Estimated by a model fitted to DFT

Formula, Method, Separation work [J/m^2]
P2₁3 RuGe(100) grown on P4/nmm CaHBr(001), ML-r2SCAN+rVV10, 0.33